These notes report only estimates from a machine-learned model of what the named methods would give, not calculations or measurements. Some random noise has been added.

Within estimated HSE06 hybrid DFT, the association energy (> 0 is attractive) for neutral pair from neutral constituents for a S–Ru defect pair (S_{Ge}–Ruᵢ) in diamond-cubic Ge (Fd3̄m) comes to 1.9 eV.
The short answer is that the estimated r2SCAN meta-GGA interfacial segregation energy for the palladium interstitial at the boundary between Si(100) and a film of a-SiO₂ (remark: an idealized interface; a learned potential made the glass) is 0.1 eV.
For the association energy (positive = bound) for neutral defects for a complex of a substitutional Pt dopant and the Cr interstitial in α-germanium, the estimated HSE06 hybrid DFT value is 2.1 eV.
If you need the interstitial detachment energy (cost of moving the added interstitial far from the cluster, all species neutral) for interstitial nitrogen attached to the Te3V complex in Si (elemental silicon), estimated HSE06 hybrid DFT gives 2.0 eV.
Entry for an extra tantalum atom on the monolayer as a nearest neighbour of the sulfur adatom in MoSe₂ monolayer (remark: all defects neutral): estimated HSE06 hybrid DFT pair binding energy = about 2.28 eV.
Question: For Si replacing O neighboring vanadium replacing In in bixbyite indium(III) oxide, what is the pairing energy for neutral defects (positive if bound) in estimated HSE06 hybrid DFT? Answer: 1.5 eV.
The estimated r2SCAN+rVV10 data give the work of separation (relaxed, with the impurity staying on whichever surface gives the lower energy) for Rh(001) on Al₂O₃(0001) (corundum type) with hydrogen at a coverage of 0.80 ML trapped beneath the film (remark: this method failed a lab check: a work of adhesion's change between two substrates) as 1.2 J/m².
The estimated r2SCAN meta-GGA segregation energy (minimum dopant energy over interface sites minus its energy within the semiconductor) for CuTe on Si(110) with an extra platinum atom between lattice sites at the interface (remark: an idealized interface) is -1.3 eV.
Estimated HSE06 hybrid DFT | a cluster of two Bi substituted next to a vacancy in diamond-cubic Ge with a single chromium interstitial attached | capture energy (drop in energy on adding one neutral interstitial to the neutral cluster) | 1.7 eV
